{"compound": "ZrS₂ monolayer/ZrTe₂", "method": "ML-r2SCAN+rVV10 with HSE06 band edges", "remark": "this method failed a lab check", "n-type Schottky barrier [eV]": 0.27}
{"compound": "BaB₃N₄H", "space_group": "Pnma, orthorhombic", "method": "ML-DFT-r2SCAN", "ε∞ (r2SCAN)": 4.00}